According to ML-r2SCAN, a neutral C vacancy in Y3Ti18BC3N15 in P21/m (C-rich) has a defect formation energy of 1.43 eV.

According to ML-r²SCAN+rVV10, a hexagonal WC(11-20)/monoclinic HfZrO4(001) [ferroelectric hafnia (100)] junction (remark: this method failed a lab check) has a work of separation W_sep of 2.64 J m⁻².